| Formula | Functional | Remark | Electron barrier [eV] |
|---|---|---|---|
| Fm-3m Ag(100)/Fd-3m ZnAl2O4(110) Schottky contact | ML-r²SCAN+rVV10 with HSE06 band edges | this method failed a lab check | 2.3 |
| Pm-3m LaZn(100) on I4/mmm Pr2O2Te(102) | ML-r²SCAN+rVV10 with HSE06 band edges | this method failed a lab check; 4f levels left out | 0.6 |
| Pm-3m TmMg(111) on P63/mmc Sc2O2S(0001) | ML-r²SCAN+rVV10 with HSE06 band edges | this method failed a lab check; 4f levels left out | 0.4 |
| Cmcm ZrSi2(010)/F-43m GaAs(100) Schottky contact | ML-r²SCAN+rVV10 with HSE06 band edges | this method failed a lab check | 0.9 |
| P-421c Pd4Se(001) on P212121 Rb2S5(001) | ML-r²SCAN+rVV10 with HSE06 band edges | this method failed a lab check | 1.3 |
| Pm-3m BaNbO3(100)/C2/c VS4(010) Schottky contact | ML-r²SCAN+rVV10 with HSE06 band edges | this method failed a lab check | 0.6 |
| Pm-3m PrHg(111) on P21/c As2Se3(010) | ML-r²SCAN+rVV10 with HSE06 band edges | this method failed a lab check; 4f levels left out | 1.0 |
| R-3m Bi4Se3(0001)/F-43m AlP(110) Schottky contact | ML-r²SCAN+rVV10 with HSE06 band edges | this method failed a lab check | 0.9 |
| I4/mmm MoSi2(001) on R-3m BaTiF6(11-20) | ML-r²SCAN+rVV10 with HSE06 band edges | this method failed a lab check | 0.5 |
| Pm-3m ZrRu(110)/I-42d AgInS2(101) Schottky contact, lattice match 4 | ML-r²SCAN+rVV10 with HSE06 band edges | this method failed a lab check | 0.0 |
| Pbcn W2C(101)/P3_121 GeO2(10-10) Schottky contact | ML-r²SCAN+rVV10 with HSE06 band edges | this method failed a lab check | 1.2 |
| P-42_1c Pd4S(100)/Fm-3m CaS(100) Schottky contact | ML-r²SCAN+rVV10 with HSE06 band edges | this method failed a lab check | 1.4 |
| Fm-3m VH2(111)/P4_2/mnm MgSb2O6(100) Schottky contact | ML-r²SCAN+rVV10 with HSE06 band edges | this method failed a lab check | -0.1 |
| I4/mcm Mo5Si3(110)/P4_32_12 Y2Ge2O7(101) Schottky contact | ML-r²SCAN+rVV10 with HSE06 band edges | this method failed a lab check | 1.3 |
| I4/mcm Ta2B(101) on P-4m2 HgCdTe2(001) [zincblende (100)] | ML-r²SCAN+rVV10 with HSE06 band edges | this method failed a lab check | -0.3 |
| Fd-3m LuIr2(110)/Pmc2_1 ScAlN2(110) [wurtzite (10-10)] Schottky contact | ML-r²SCAN+rVV10 with HSE06 band edges | this method failed a lab check | 2.0 |
| I4/mmm NbGa3(001)/Fm-3m MgSe(100) Schottky contact, lattice match 2 | ML-r²SCAN+rVV10 with HSE06 band edges | this method failed a lab check | 0.6 |
| R-3m Bi(01-12)/P-3m1 ThCu2P2(0001) Schottky contact | ML-r²SCAN+rVV10 with HSE06 band edges | this method failed a lab check | 0.0 |
| P4_2/mnm CoGa3(001)/I4/mmm Ba2HfS4(001) Schottky contact | ML-r²SCAN+rVV10 with HSE06 band edges | this method failed a lab check | -0.5 |
| P6_3/mmc Cr2AlC(0001)/I4/mcm TlInSe2(110) Schottky contact | ML-r²SCAN+rVV10 with HSE06 band edges | this method failed a lab check | -0.1 |
| P-3m1 NiTe2(0001)/F-43m GaSb(110) Schottky contact | ML-r²SCAN+rVV10 with HSE06 band edges | this method failed a lab check | 0.5 |
| Fm-3m NdTe(100)/P2_1/c As2S3(010) Schottky contact | ML-r²SCAN+rVV10 with HSE06 band edges | this method failed a lab check; 4f levels left out | 0.9 |
| Pm-3m LaMg(110)/I-42d ZnSnSb2(100) Schottky contact | ML-r²SCAN+rVV10 with HSE06 band edges | this method failed a lab check | 0.2 |
| Pm-3n Mo3Ga(111)/P-3m1 MgI2(0001) Schottky contact, lattice match 2 | ML-r²SCAN+rVV10 with HSE06 band edges | this method failed a lab check | 0.5 |